TiMn₁₂Si₃O₂₄ (space group P2₁/m, monoclinic), 300 K; ML-r2SCAN+U; 100 × κ_C/(κ_P + κ_C): 18.8
Ca₂Gd₂HfSi₂Ag₄S₁₃ (space group P1̄, triclinic), 300 K; ML-r2SCAN+rVV10; 100 × κ_C/(κ_P + κ_C): 42.4
Ca₄Te₄Mo₃PdO₂₄ (space group C2/c, monoclinic), 300 K; ML-r2SCAN; 100 × κ_C/(κ_P + κ_C): 27.3
Ce3HfO8 (space group C2/c), at 300 K; ML-r2SCAN; 100 × κ_C/(κ_P + κ_C): 11.1
Ba₃Sm₄Os₂RuO₁₅ (space group P4/n, tetragonal), 300 K; ML-r2SCAN; 100 × κ_C/(κ_P + κ_C): 16.3
SrCd₄O₅ (space group R3m, rhombohedral), 300 K; ML-r2SCAN+rVV10; 100 × κ_C/(κ_P + κ_C): 3.4
InCr₅Se₈ (space group C2/m, monoclinic), 300 K; ML-r2SCAN+rVV10; 100 × κ_C/(κ_P + κ_C): 11.5
HgGeF6 (space group P-31c), at 300 K; ML-r2SCAN+U; 100 × κ_C/(κ_P + κ_C): 19.1